Output of a DFT surrogate (not first-principles results):

When the orthorhombic Ba4CaYW4N12(010) surface [Cmmm] is calculated with an ML model of the study of adsorption in HSE06+D4 (starting from r2SCAN's structures), the adsorption energy ΔE_Cl calculated with HSE06+D4 is -2.47 eV.
When the tetragonal CuCoO2(001) surface [P4_2/mmc] is calculated with ML-BEEF-vdW, on RPBE's structures, the E_ads of CO (BEEF-vdW) is -0.93 eV.
When the rhombohedral Bi3InSe6(0001) surface [R3m] is calculated with ML-DFT (r2SCAN), the E_ad of N using r²SCAN is 2.39 eV.
We ran ML-RPBE on the cubic NbCu4Ag(311) surface [F-43m] and found that its RPBE adsorption energy of C is 2.10 eV.
We ran an ML model of the study of adsorption in HSE06+D4 (starting from r2SCAN's structures) on the orthorhombic B4Mo3Fe(001) surface [Pmmm] and found that its COOH adsorption energy (HSE06+D4) is -1.60 eV.
We ran ML-DFT (r2SCAN) on the triclinic W4PoO15(01-1) surface [P-1] and found that its E_ad of H using r²SCAN is -1.88 eV.
When the tetragonal VRu4Ge3(110) surface [I4/mmm] is calculated with ML-RPBE, the RPBE-calculated adsorption energy E_ads for CO is -1.49 eV.
We ran ML-RPBE on the tetragonal Ca2CdN2(110) surface [I4/mmm] and found that its RPBE adsorption energy of N is 1.42 eV.
We ran ML-DFT (r2SCAN) on the monoclinic La2ErGa3Fe3Co9(001) surface [P2/m] and found that its E_ad of N using r²SCAN is -1.45 eV.
We ran ML-RPBE on the (10-14) surface of TiTaC2 [R-3m] and found that its RPBE adsorption energy of O is 0.34 eV.
When the trigonal ThNi7(0001) surface [P-3m1] is calculated with ML-DFT (r2SCAN), the E_ad of H using r²SCAN is -0.83 eV.
We ran ML-RPBE on the tetragonal V3MoFe2(001) surface [P4/mmm] and found that its RPBE-calculated adsorption energy E_ads for CO is -2.48 eV.
When the trigonal Mg4CdS5(11-20) surface [P3m1] is calculated with ML-DFT (r2SCAN), the E_ad of O using r²SCAN is 1.16 eV.
We ran an ML model of the study of adsorption in HSE06 (starting from r2SCAN+rVV10's structures) on the monoclinic GaSb2Se3(10-1) surface [C2/m] and found that its ΔE_O* (HSE06) is 1.15 eV.
We ran an ML model of the study of adsorption in HSE06 (starting from r2SCAN's structures) on the orthorhombic MgNb6VN8(201) surface [Cmmm] and found that its ΔE_O* (HSE06) is -0.89 eV.
When the (31-1) surface of monoclinic SrCoO3 (strontium cobaltite) [C2/m] is calculated with ML-BEEF-vdW, on RPBE's structures, the H adsorption energy (BEEF-vdW) is -1.80 eV.
We ran ML-DFT (r2SCAN) on the (10-11) surface of rhombohedral Ni3Se2 (trinickel diselenide) [R32] and found that its E_ads of CH3 (r2SCAN) is 0.91 eV.
We ran ML-RPBE on the orthorhombic Ni14IrCu(100) surface [Amm2] and found that its RPBE-calculated adsorption energy E_ads for CO is -1.64 eV.
When the rhombohedral La8Y4Al9Si3(11-20) surface [R-3m] is calculated with ML-RPBE, the RPBE adsorption energy of N is -2.01 eV.
We ran ML-RPBE on the (11-20) surface of Mg7Cd2 [P-3m1] and found that its RPBE adsorption energy of H is -0.02 eV.
We ran ML-RPBE on the (130) surface of Tm6In2Tl [Immm] and found that its RPBE adsorption energy of H is -1.03 eV.
When the kesterite Ag2ZnSnTe4(100) surface is calculated with an ML model of the study of adsorption in HSE06+D4 (starting from r2SCAN+rVV10's structures), the adsorption energy ΔE_S calculated with HSE06+D4 is -0.41 eV.
When the hexagonal Zr4SiC3(10-10) surface [P6_3/mmc] is calculated with ML-DFT (r2SCAN), the E_ad of F using r²SCAN is -2.56 eV.
We ran ML-RPBE on the monoclinic Cd2Al2Te5(201) surface [C2] and found that its RPBE-calculated adsorption energy E_ads for CH3 is 1.14 eV.
We ran ML-BEEF-vdW, on RPBE's structures on the tetragonal LiAlAs2(100) surface [P-42_1m] and found that its E_ads of OH (BEEF-vdW) is -0.86 eV.
When the (112) surface of Ca3Fe2O6 [I4/mmm] is calculated with an ML model of the study of adsorption in HSE06+D4 (starting from r2SCAN's structures), the OH adsorption energy (HSE06+D4) is -0.10 eV.
When the (10-1) surface of RuMgGe [P21/m] is calculated with ML-DFT (r2SCAN), the E_ad of S using r²SCAN is -2.01 eV.
When the orthorhombic BaCdO2(010) surface [Cmcm] is calculated with ML-DFT (r2SCAN), the E_ads of OOH (r2SCAN) is 3.61 eV.
When the (10-10) surface of BiMo3S3 [P63/m] is calculated with ML-RPBE, the RPBE-calculated adsorption energy E_ads for OH is 0.33 eV.
We ran ML-DFT (r2SCAN) on the triclinic Al3PtB2(01-1) surface [P-1] and found that its E_ads of CO (r2SCAN) is -1.24 eV.
When the hexagonal Sn3Co(0001) surface [P6_3/mmc] is calculated with ML-DFT (r2SCAN), the E_ad of H using r²SCAN is 0.13 eV.
We ran ML-RPBE on the cubic IrPt6AuGe4(110) surface [P-43m] and found that its RPBE adsorption energy of O is 1.05 eV.